# Machine-learning estimates (not calculations)

Calculations on cubic AlAs(110) grown on tetragonal Cu2HgGeS4(001) with ML-r2SCAN+rVV10 with HSE06 band edges yield a ΔE_v (film relative to the substrate) of -0.37 eV.
With ML-r2SCAN, we obtain for CoMg2Ge (P63/mmc, no. 194) a formation energy per atom of -0.14 eV per atom.